{"compound": "BaAg2Cl4", "space_group": "C2/m", "system": "at 300 K", "method": "ML-r2SCAN", "isotope-pure lattice thermal conductivity (LTC) [W m-1 K-1]": 0.45}
{"compound": "Mg1 Sb2", "space_group": "Pna21", "method": "ML-r2SCAN+rVV10", "isotopically pure average lattice thermal conductivity at 300 K (r2SCAN, BTE) [W m-1 K-1]": 4.3}
{"compound": "Ag1 Pa1 Se3", "space_group": "C2/m", "system": "temperature: 300", "method": "ML-r2SCAN", "isotopically pure average lattice thermal conductivity at 300 K (r2SCAN, BTE) [W m-1 K-1]": 0.79}
{"compound": "As3 Ga2 In1", "space_group": "Cmc21", "system": "temperature: 300", "method": "ML-r2SCAN+rVV10", "isotopically pure average lattice thermal conductivity at 300 K (r2SCAN, BTE) [W m-1 K-1]": 18.6}
{"compound": "CaHg2O3", "space_group": "C2/c", "system": "at 300 K", "method": "ML-r2SCAN+rVV10", "isotope-pure lattice thermal conductivity (LTC) [W m-1 K-1]": 4.7}
{"compound": "O12 Si3 W2", "space_group": "P321", "system": "at T = 300 K", "method": "ML-r2SCAN", "isotope-pure lattice thermal conductivity (LTC) [W m-1 K-1]": 2.71}
{"compound": "Cd1 Li2 S2", "space_group": "P21/c", "method": "ML-r2SCAN+rVV10", "isotopically pure average lattice thermal conductivity at 300 K (r2SCAN, BTE) [W m-1 K-1]": 1.55}
{"compound": "Co1 S6 Sc2 Sr1", "space_group": "P-4", "system": "temperature: 300", "method": "ML-r2SCAN+rVV10", "isotopically pure average lattice thermal conductivity at 300 K (r2SCAN, BTE) [W m-1 K-1]": 1.48}
{"compound": "MnAlNi4Rh2W2O16", "space_group": "Amm2", "system": "at 300 K", "method": "ML-r2SCAN+U", "isotope-pure lattice thermal conductivity (LTC) [W m-1 K-1]": 8.4}
{"compound": "Al1 O1 Sb1 Sr1", "space_group": "P63mc", "system": "at T = 300 K", "method": "ML-r2SCAN", "isotope-pure lattice thermal conductivity (LTC) [W m-1 K-1]": 7.0}
{"compound": "Cs3 Fr1 Li8 P4", "space_group": "P-3", "system": "at T = 300 K", "method": "ML-r2SCAN+rVV10", "isotope-pure lattice thermal conductivity (LTC) [W m-1 K-1]": 1.14}
{"compound": "Ca3 O21 Sn1 Ti6 Zn4", "space_group": "P63mc", "system": "at T = 300 K", "method": "ML-r2SCAN", "isotope-pure lattice thermal conductivity (LTC) [W m-1 K-1]": 2.57}
{"compound": "LiSbO3 (lithium antimonate)", "space_group": "C2/c", "system": "at T = 300 K", "method": "ML-r2SCAN", "isotope-pure lattice thermal conductivity (LTC) [W m-1 K-1]": 4.8}
{"compound": "N2 Sr2 Zn1", "space_group": "I4/mmm", "system": "temperature: 300", "method": "ML-r2SCAN", "isotopically pure average lattice thermal conductivity at 300 K (r2SCAN, BTE) [W m-1 K-1]": 7.5}
{"compound": "K3AlGe2O7", "space_group": "P21", "system": "at 300 K", "method": "ML-r2SCAN", "isotope-pure lattice thermal conductivity (LTC) [W m-1 K-1]": 1.20}
{"compound": "LiCaPO4 (lithium calcium phosphate)", "space_group": "P61", "system": "at T = 300 K", "method": "ML-r2SCAN", "isotope-pure lattice thermal conductivity (LTC) [W m-1 K-1]": 2.15}
{"compound": "Ge1 Mn6 Po4", "space_group": "P4/nmm", "system": "at T = 300 K", "method": "ML-r2SCAN", "isotope-pure lattice thermal conductivity (LTC) [W m-1 K-1]": 1.31}
{"compound": "Au2 Cs2 Sn1", "space_group": "Fdd2", "system": "at T = 300 K", "method": "ML-r2SCAN", "isotope-pure lattice thermal conductivity (LTC) [W m-1 K-1]": 0.284}
{"compound": "Ge5 N4 O4", "space_group": "R-3c", "system": "at T = 300 K", "method": "ML-r2SCAN", "isotope-pure lattice thermal conductivity (LTC) [W m-1 K-1]": 24.2}
{"compound": "Co1 In1 O6 Te1", "space_group": "P42nm", "system": "at T = 300 K", "method": "ML-r2SCAN+U", "isotope-pure lattice thermal conductivity (LTC) [W m-1 K-1]": 19.8}
{"compound": "H6 In1 K1 Ru1", "space_group": "P312", "system": "at T = 300 K", "method": "ML-r2SCAN", "isotope-pure lattice thermal conductivity (LTC) [W m-1 K-1]": 4.3}
{"compound": "Al1 B1 Hg1 S4", "space_group": "P-1", "system": "at T = 300 K", "method": "ML-r2SCAN", "isotope-pure lattice thermal conductivity (LTC) [W m-1 K-1]": 1.86}
{"compound": "Bi1 Ru1 Se1", "space_group": "P21/c", "system": "at T = 300 K", "method": "ML-r2SCAN", "isotope-pure lattice thermal conductivity (LTC) [W m-1 K-1]": 12.5}
{"compound": "Ca2 Cl1 O4 V1", "space_group": "P21", "system": "at T = 300 K", "method": "ML-r2SCAN", "isotope-pure lattice thermal conductivity (LTC) [W m-1 K-1]": 1.65}
{"compound": "Al4GeSb2Te", "space_group": "I-42m", "method": "ML-r2SCAN+rVV10", "isotopically pure average lattice thermal conductivity at 300 K (r2SCAN, BTE) [W m-1 K-1]": 30.6}
{"compound": "Sr4CdSeS4", "space_group": "P321", "system": "temperature: 300", "method": "ML-r2SCAN", "isotopically pure average lattice thermal conductivity at 300 K (r2SCAN, BTE) [W m-1 K-1]": 2.39}
{"compound": "Mg2PdSe4", "space_group": "Cmmm", "system": "at 300 K", "method": "ML-r2SCAN+U", "isotope-pure lattice thermal conductivity (LTC) [W m-1 K-1]": 5.2}
{"compound": "C1 Ga8 O28 Si7", "space_group": "P1", "system": "at T = 300 K", "method": "ML-r2SCAN", "isotope-pure lattice thermal conductivity (LTC) [W m-1 K-1]": 7.8}
{"compound": "Ba3 Se2 Te1", "space_group": "P-3m1", "system": "at T = 300 K", "method": "ML-r2SCAN+rVV10", "isotope-pure lattice thermal conductivity (LTC) [W m-1 K-1]": 5.1}
{"compound": "Ag1 Sb1 Sr1", "space_group": "Pnma", "system": "at T = 300 K", "method": "ML-r2SCAN+rVV10", "isotope-pure lattice thermal conductivity (LTC) [W m-1 K-1]": 0.98}
{"compound": "ZrSiSe3S", "space_group": "Cmc21", "system": "at 300 K", "method": "ML-r2SCAN+rVV10", "isotope-pure lattice thermal conductivity (LTC) [W m-1 K-1]": 8.7}
{"compound": "RbAlO2 (rubidium aluminate)", "space_group": "R-3c", "system": "at T = 300 K", "method": "ML-r2SCAN", "isotope-pure lattice thermal conductivity (LTC) [W m-1 K-1]": 2.78}